Machine-learning estimates, not calculations

Q: What does ML-predicted r²SCAN+rVV10 give for P6/mmm YCo5(10-10) on P4/mmm TiAl(101)?
A: The ideal work of separation (W_sep) is 4.57 J/m^2.

Task: estimate the ML-predicted r²SCAN+rVV10 result for rhombohedral Zr3O (0001) on a L12 NbIr3 (111) substrate.
Answer: ideal work of separation (W_sep) 5.34 J/m^2

Q: What does ML-predicted r²SCAN+rVV10 give for P63/mmc Be(0001) on Fm-3m HfC(100)?
A: The ideal work of separation (W_sep) is 2.08 J/m^2.

Task: estimate the ML-predicted r²SCAN+rVV10 result for trigonal silicon ditelluride (10-10) on an α-MoB (001) substrate.
Answer: ideal work of separation (W_sep) 1.54 J/m^2

Q: What does ML-predicted r²SCAN+rVV10 give for Zr(0001) on MoN(0001) (δ-MoN structure) (remark: this method has passed no lab check, and failed one on pairs that react)?
A: The separation work is 5.24 J/m^2.

Q: What does ML-predicted r²SCAN+rVV10 give for cerium (111) bonded to tantalum hemicarbide (0001) (remark: this method has passed no lab check, and failed one on pairs that react)?
A: The separation work is 3.61 J/m^2.

Q: What does ML-predicted r²SCAN+rVV10 give for C15 ZrW2 (110) on an orthorhombic nickel germanide (101) substrate?
A: The ideal work of separation (W_sep) is 4.31 J/m^2.

Q: What does ML-predicted r²SCAN+rVV10 give for hexagonal NbAu2 (11-20) on a cubic cobalt aluminide (110) substrate?
A: The ideal work of separation (W_sep) is 4.11 J/m^2.

Q: What does ML-predicted r²SCAN+rVV10 give for hexagonal cadmium (10-11) on a fcc palladium (110) substrate?
A: The ideal work of separation (W_sep) is 3.56 J/m^2.

Task: estimate the ML-predicted r²SCAN+rVV10 result for tetragonal PdHg (110) on a trigonal CaMg2As2 (0001) substrate (remark: this method failed a lab check: work of separation).
Answer: ideal work of separation (W_sep) 1.18 J/m^2

Task: estimate the ML-predicted r²SCAN+rVV10 result for hexagonal thulium (0001) on a B2 HoRh (111) substrate.
Answer: ideal work of separation (W_sep) 3.25 J/m^2

Q: What does ML-predicted r²SCAN+rVV10 give for M'-GdTaO4 (11-1) on a half-Heusler lithium zinc nitride (100) substrate?
A: The ideal work of separation (W_sep) is 1.16 J/m^2.

Q: What does ML-predicted r²SCAN+rVV10 give for tetragonal Ti5Te4 (110) on a trigonal tantalum hemicarbide (01-11) substrate?
A: The ideal work of separation (W_sep) is 1.81 J/m^2.

Task: estimate the ML-predicted r²SCAN+rVV10 result for I4/m Ti4O5(001) on P21/c HfO2(11-1) (remark: this method failed a lab check: work of separation).
Answer: ideal work of separation (W_sep) 1.95 J/m^2

Task: estimate the ML-predicted r²SCAN+rVV10 result for indium (101) bonded to vanadium nitride (110) (remark: this method has passed no lab check, and failed one on pairs that react).
Answer: separation work 1.87 J/m^2

Task: estimate the ML-predicted r²SCAN+rVV10 result for I-42d SiO2(001) on R-3m Ge4As2Te7(0001).
Answer: ideal work of separation (W_sep) 0.62 J/m^2

Q: What does ML-predicted r²SCAN+rVV10 give for bcc sodium (110) on an orthorhombic palladium monogermanide (111) substrate?
A: The ideal work of separation (W_sep) is 1.61 J/m^2.

Q: What does ML-predicted r²SCAN+rVV10 give for rhombohedral nickel subsulfide (01-12) on a body-centered tetragonal indium (001) substrate?
A: The ideal work of separation (W_sep) is 2.13 J/m^2.

Task: estimate the ML-predicted r²SCAN+rVV10 result for tetragonal CoPt (101) on a rhombohedral RbLaS2 (10-14) substrate (remark: this method failed a lab check: work of separation).
Answer: ideal work of separation (W_sep) 1.15 J/m^2

Task: estimate the ML-predicted r²SCAN+rVV10 result for orthorhombic Pt2Ge3 (100) on a tetragonal HfSiS (001) substrate.
Answer: ideal work of separation (W_sep) 1 J/m^2

Task: estimate the ML-predicted r²SCAN+rVV10 result for chalcopyrite silver indium telluride (110) on a rhombohedral RbLaS2 (10-14) substrate.
Answer: ideal work of separation (W_sep) 0.45 J/m^2

Task: estimate the ML-predicted r²SCAN+rVV10 result for orthorhombic Y3Ge5 (011) on a B2 TbMg (100) substrate.
Answer: ideal work of separation (W_sep) 2.3 J/m^2

Q: What does ML-predicted r²SCAN+rVV10 give for tetragonal yttrium disilicide (001) on an orthorhombic Ba2PdF6 (100) substrate (remark: this method failed a lab check: work of separation)?
A: The ideal work of separation (W_sep) is 0.99 J/m^2.

Task: estimate the ML-predicted r²SCAN+rVV10 result for Pnma CsPbBr3(010) on I4/mmm Bi2O2Te(103).
Answer: ideal work of separation (W_sep) 0.49 J/m^2